A fitted model's guesses for known or invented materials (not calculations).

crystal & symmetry & functional & daylight through a 10 nm film [%] \\
\hline
TiNiIrZn & F$\bar{4}$3m & ML-r²SCAN & 21.8 \\
LaPd$_{6}$Al$_{12}$ & R$\bar{3}$m & ML-r²SCAN & 16.3 \\
Y$_{2}$NiPtSi$_{4}$ & Amm2 & ML-r²SCAN & 26.6 \\
YTi4Zn5 & Pm & ML-r²SCAN & 22.0 \\
Sc$_{3}$Ni$_{2}$ & I4/mmm & ML-r²SCAN & 42.8 \\
La$_{6}$Sb$_{9}$As$_{2}$PAu$_{12}$ & Pmm2 & ML-r²SCAN & 21.6 \\
Sn2Pt3GaGe4 & P-4m2 & ML-r²SCAN & 19.5 \\
HgCd2 & I4/mmm & ML-r²SCAN & 16.7 \\